{"formula": "Tc₆Ru₅Au₆C₅", "sg": "C2/m, monoclinic", "xc": "ML-DFT (r2SCAN)", "shear elastic modulus [GPa]": 90}
{"formula": "Ni₅Ga₂Sn", "sg": "I4/mmm, tetragonal", "xc": "ML-DFT (r2SCAN)", "shear elastic modulus [GPa]": 68}
{"formula": "Li₂La₆Si₁₀NiO₃₁", "sg": "P2₁/c, monoclinic", "xc": "ML-DFT (r2SCAN)", "shear elastic modulus [GPa]": 43.6}
{"formula": "Y₉Hf₂N₁₃", "sg": "P4/mmm, tetragonal", "xc": "ML-DFT (r2SCAN)", "shear elastic modulus [GPa]": 88}
{"formula": "La₃Sc₅O₁₂", "sg": "Pm, monoclinic", "xc": "ML-DFT (r2SCAN)", "shear elastic modulus [GPa]": 75}
{"formula": "CoAsTe", "sg": "Pmn2₁, orthorhombic", "xc": "ML-DFT (PBEsol)", "shear elastic modulus [GPa]": 82}
{"formula": "ZnAg₂Sn₅", "sg": "I4/mmm, tetragonal", "xc": "ML-DFT (r2SCAN)", "shear elastic modulus [GPa]": 9.2}
{"formula": "Ga(SeO4)F", "sg": "P-1", "xc": "ML-DFT (r2SCAN)", "shear elastic modulus [GPa]": 40.8}